Surrogate-model predictions for materials that may not exist (not first-principles results)

ML-r²SCAN+rVV10 predicts that orthorhombic C<sub>5</sub>H<sub>8</sub>Li<sub>2</sub>N<sub>4</sub> (space group Pna2<sub>1</sub>) has an energy difference between the first and second conduction bands of 0.01 eV.
ML-r²SCAN+rVV10 predicts that orthorhombic Ga<sub>15</sub>Te<sub>9</sub>Se<sub>6</sub>I<sub>5</sub> (space group Pnma) has an energy difference between the first and second conduction bands of 0.00 eV.
ML-DFT-r2SCAN gives Li3InMg2O6 (space group C2/m) an energy difference between the first and second conduction bands of 2.20 eV.
ML-DFT-r2SCAN gives triclinic Nb<sub>3</sub>BiO<sub>9</sub> (space group P-1) an energy difference between the first and second conduction bands of 0.09 eV.
ML-r²SCAN+rVV10 predicts that monoclinic Mg<sub>7</sub>Sn<sub>7</sub>H<sub>16</sub>N<sub>6</sub>O<sub>4</sub> (space group C2) has an energy difference between the first and second conduction bands of 0.77 eV.
ML-r²SCAN+rVV10 gives Ag2ZrBr8 (space group C2/m) an energy difference between the first and second conduction bands of 0.65 eV.
ML-r²SCAN+rVV10 predicts that BSb3S6 (space group Fdd2) has an energy difference between the first and second conduction bands of 0.04 eV.
ML-DFT-r2SCAN predicts that tetragonal LuBiSb<sub>2</sub>O<sub>8</sub> (space group I-4m2) has an energy difference between the first and second conduction bands of 1.46 eV.
ML-DFT-r2SCAN predicts that tetragonal Cs<sub>3</sub>La<sub>4</sub>TlTe<sub>16</sub> (space group P4/nbm) has an energy difference between the first and second conduction bands of 0.02 eV.
ML-r²SCAN+rVV10 gives trigonal C<sub>12</sub>H<sub>8</sub>N<sub>2</sub>O<sub>4</sub>S<sub>2</sub> (space group P-3m1) an energy difference between the first and second conduction bands of 0.05 eV.
ML-r²SCAN+rVV10 gives triclinic C<sub>10</sub>H<sub>4</sub>O<sub>4</sub>Pb (space group P-1) an energy difference between the first and second conduction bands of 0.08 eV.
ML-r²SCAN+rVV10 gives orthorhombic YInTe<sub>3</sub> (space group Ama2) an energy difference between the first and second conduction bands of 0.11 eV.
ML-r²SCAN+rVV10 predicts that NaTeH6C3O6F7 (space group C2/m) has an energy difference between the first and second conduction bands of 0.15 eV.
ML-r²SCAN+rVV10 predicts that monoclinic K<sub>3</sub>Ta<sub>2</sub>S<sub>11</sub> (space group C2/c) has an energy difference between the first and second conduction bands of 0.00 eV.
ML-DFT-r2SCAN gives triclinic SrMgP<sub>2</sub>O<sub>7</sub> (space group P-1) an energy difference between the first and second conduction bands of 1.29 eV.
ML-DFT-r2SCAN gives hexagonal Si(OH)Br (space group P6<sub>3</sub>mc) an energy difference between the first and second conduction bands of 0.15 eV.
ML-DFT-r2SCAN gives monoclinic CaSnP<sub>2</sub> (space group Pm) an energy difference between the first and second conduction bands of 0.48 eV.
ML-DFT-r2SCAN predicts that KLiNdNbO5 (space group P4/nmm, no. 129) has an energy difference between the first and second conduction bands of 0.69 eV.
ML-r²SCAN+rVV10 gives tetragonal CsPaSeTe<sub>2</sub> (space group P4/mmm) an energy difference between the first and second conduction bands of 0.00 eV.
ML-DFT-r2SCAN predicts that monoclinic Ba<sub>2</sub>Cu<sub>2</sub>Cd<sub>2</sub>Te<sub>5</sub> (space group C2/m) has an energy difference between the first and second conduction bands of 0.26 eV.
ML-DFT-r2SCAN gives CsAu(IO3)4 (space group C2) an energy difference between the first and second conduction bands of 0.45 eV.
ML-DFT-r2SCAN gives trigonal YRhTeO<sub>6</sub> (space group P312) an energy difference between the first and second conduction bands of 0.21 eV.
ML-DFT-r2SCAN predicts that cubic RbAsSe<sub>3</sub> (space group Pn-3) has an energy difference between the first and second conduction bands of 0.02 eV.
ML-DFT-r2SCAN gives orthorhombic ErGaO<sub>3</sub> (space group Imma) an energy difference between the first and second conduction bands of 1.72 eV.
ML-DFT-r2SCAN predicts that Dy3Y4Bi2Cl3O12 (space group P4/mmm) has an energy difference between the first and second conduction bands of 0.75 eV.
ML-DFT-r2SCAN predicts that YAgSe2 (space group P21/c) has an energy difference between the first and second conduction bands of 0.36 eV.
ML-DFT-r2SCAN gives orthorhombic BaZnOTe (space group Pnma) an energy difference between the first and second conduction bands of 0.10 eV.
ML-r²SCAN+rVV10 gives monoclinic K<sub>2</sub>SiS<sub>3</sub> (space group C2/m) an energy difference between the first and second conduction bands of 0.73 eV.
ML-r²SCAN+rVV10 gives orthorhombic NH<sub>4</sub>Be(NH<sub>3</sub>)F<sub>3</sub>·NH<sub>3</sub> (space group P2<sub>1</sub>2<sub>1</sub>2<sub>1</sub>) an energy difference between the first and second conduction bands of 1.61 eV.
ML-DFT-r2SCAN predicts that double perovskite La<sub>2</sub>MgPtO<sub>6</sub> has an energy difference between the first and second conduction bands of 0.00 eV.
ML-r²SCAN+rVV10 predicts that tetragonal Cs<sub>2</sub>RbBa<sub>3</sub>Sc<sub>3</sub>Br<sub>18</sub> (space group I-4) has an energy difference between the first and second conduction bands of 0.01 eV.
ML-r²SCAN+rVV10 gives rhombohedral Y<sub>2</sub>Te<sub>3</sub> (space group R-3) an energy difference between the first and second conduction bands of 0.06 eV.